GeAsS glass (atomic ratio Ge:As:S = 28:32:40) / ML-r2SCAN+rVV10 (remark: a learned potential made the glass) / elastic modulus 27.4 GPa
Mg–B–O–N glass (31.4 at.% Mg, 15.5 at.% B, 49.9 at.% O and 3.2 at.% N) / ML-r2SCAN+rVV10 (remark: a learned potential made the glass) / energy of formation ΔE_f -2.71 eV/atom
(MgO)0.67(GeO2)0.23(SnO2)0.1 glass / ML-r2SCAN (remark: a learned potential made the glass) / static dielectric constant 10.6
CoRh8 (I4/mmm) / ML-r2SCAN / bulk modulus B_0 265 GPa
Bi₂ScAg₂KS₆ (P-3) / ML-HSE06 / estimated bandgap energy 2.01 eV
Pt₁₂CoScZrHf (Pmmm) / ML-r2SCAN / shear modulus of elasticity 98 GPa
LuGaO₃ (lutetium gallium oxide) (P6₃cm) / ML-HSE06 / static relative permittivity 12.2
α-Ga₂O₃(0001) covered by Sc₂Pt / ML-r2SCAN / interfacial energy σ -5.08 J/m²